Surrogate-model predictions

We ran surrogate r2SCAN+rVV10 on Ba₂ZrS₄ (001) covered by TiAl (101) (remark: this method failed a lab check: work of separation) and found that its work of separation is 1.48 J/m².
We ran surrogate r2SCAN+rVV10 on Cu₃TaTe₄ (100) covered by SnF₄ (001) and found that its work of separation is 0.41 J/m².